Estimates from a network trained on simulations.

We ran ML-DFT (r2SCAN) on ordered YMg₀.₅Zn₀.₅InRh (R3m, #160) and found that its formation energy is -0.6 eV/atom.

When KTlAg₂F₆ (P-1, #2) is calculated with ML-hybrid DFT (HSE06), the estimated band gap is 2.3 eV.

We ran ML-DFT (r2SCAN) on TaW₃Mo₂ (132) (Imma, #74) and found that its surface energy is 3.4 J/m2.

We ran ML-r2SCAN+rVV10 on the FeGa₂Te₄ bilayer (remark: this method failed a lab check) and found that its work of separation is 0.26 J/m².

We ran ML-DFT (r2SCAN) on a neutral vacant O site in Li₇OsO₆ (P1, #1) (O-rich) and found that its formation energy is 4.6 eV.

When PbBaN (001) (P4/nmm, #129) is calculated with ML-DFT (r2SCAN), the surface energy is 0.3 J/m2.

We ran ML-hybrid DFT (HSE06) on C₁₃H₁₉NO₄Te (P2₁, #4) and found that its estimated band gap is 4.6 eV.

When a vacant Se site in Sr₃Si₃As₂Se₆ (P2₁/m, #11) is calculated with ML-r2SCAN+rVV10 with HSE06 band edges (remark: further charges may be stable), the transition level above valence band (0/-1) is 1.9 eV.

When CaAg₂Te₂ (Pnma, #62) is calculated with ML-r2SCAN+rVV10 (remark: without LO-TO splitting), the highest zone-center phonon is 183 cm-1.

We ran ML-DFT (r2SCAN) on La₃AgSnS₇ (10-10) (P6₃, #173) and found that its surface energy is 0.6 J/m2.

We ran ML-DD-RSH-CAM on Cu replacing Mg in MgSiO₃ (magnesium metasilicate) (R-3, #148) (remark: further charges may be stable) and found that its transition level above valence band (+1/0) is 2.8 eV.

When a neutral vacant Ir site in Ir₃Si (I-4, #82) (Ir-rich) is calculated with ML-DFT (r2SCAN), the formation energy is 1.0 eV.